# Neural-network predictions for materials that may not exist

According to ML-r2SCAN, HfNb<sub>6</sub>Rh [#1] has a formation energy from the elements of -0.15 eV per atom.